Estimates from a network trained on simulations for materials that may not exist (not calculations):

With ML-r2SCAN, we obtain for the (43̄1̄1) surface of Zr₃Rh₄ [R3̄, No. 148] a specific surface energy of 1.90 J m-2.

With ML-r2SCAN, we obtain for the (2 1 1) surface of BaBeH₂Cl₂ [Pnma, No. 62] a specific surface energy of 0.32 J m-2.

Calculations on the (110) surface of PrCoCu [Imma] with ML-r2SCAN yield a specific surface energy of 1.06 J m-2.

Calculations on the (2 0 1) surface of Ba₂ZnS₂F₂ [P4̄m2, No. 115] with ML-r2SCAN yield a specific surface energy of 0.53 J m-2.